Machine-learning estimates, not calculations

According to ML-predicted HSE06, F on O's site next to La on Hf's site in monoclinic HfO2 (P21/c) has a binding energy (positive if they attract) (between neutral defects) of 5.35 eV.
At the ML-estimated HSE06 level, an arsenic–phosphorus defect pair (As_C–P_C) in 4H-carborundum shows a binding energy (positive if they attract) (As_C(+1) + P_C(+1) → As_C–P_C(+2)) of -0.5 eV.
According to estimated HSE06, Si on Ga's site next to interstitial Mn in wurtzite GaN (P63mc) has a binding energy (positive if they attract) (Si_Ga(+1) + Mn_i(+3) → Si_Ga–Mn_i(+4)) of -1.54 eV.